Machine-learning estimates, not calculations

Formula & Space group & System & Theory & Result \\
\hline
HfO$_2$ & Pca2$_1$ & La–O complex (La$_\text{Hf}$–O$_\text{i}$) & ML-HSE06 & binding energy (positive if they attract) (Fermi level at the conduction band's bottom) 0.37 eV \\
β-SiC & - & B–Cr complex (B$_\text{Si}$–Cr$_\text{i}$) & ML-estimated HSE06 & binding energy (positive if they attract) (B_Si(0) + Cr_i(+2) → B_Si–Cr_i(+2)) 2.5 eV \\